Estimated by a model fitted to DFT

[surrogate HSE06] alpha-Al2O3 (R-3c), nearest-neighbour pair of Sn on the Al sublattice and Te occupying one O site: binding energy (positive if they attract) (Sn_Al(+1) + Te_O(+4) → Sn_Al–Te_O(+5)) = -1.4 eV
[ML-predicted HSE06] 4H-SiC, nearest-neighbor pair of a Ni interstitial and substitutional C on the Si sublattice: binding energy evaluated at the valence band's top = 1.08 eV
[ML-predicted HSE06] HfO2 (Pca21), nearest-neighbor pair of a Fe atom at an interstitial site and a missing O atom: energy gain upon v_O(-2) + Fe_i(-2) → v_O–Fe_i(-4) = 0.99 eV